Neural-network predictions for known or invented materials (not simulated directly).

ML-r2SCAN+rVV10 with HSE06 band edges run on antiperovskite Sr3BiN(100) on top of orthorhombic Bi2SiO5(100) finished: hole barrier from Sr3BiN into Bi2SiO5 = 2.94 eV
ML-r2SCAN+rVV10 run on P-1 Bi4O7(010) on P4/nmm NdOBr(001) (remark: this method failed a lab check) finished: work of separation = 0.20 J/m2